Compound, Space group, Functional, Remark, Result
Ca9Er4Bi2W3O27, P-1, "ML-HSE06 with spin-orbit coupling where it matters, over all directions", -, effective mass of electrons 1.43 m_e
amorphous S41Hf36Sn15Ta8 oxide, -, ML-r²SCAN+rVV10, a learned potential made the glass, density 5.53 g/cm^3